Calculated results with some random noise added

[approximate HSE06] monoclinic zirconium oxide, Sc-on-Zr substitution next to a Si-on-Zr substitution (remark: some electrons of Sc_Zr–Si_Zr(-2) may be the host's own): trap level Et − Ev (-/2-) = 4.45 eV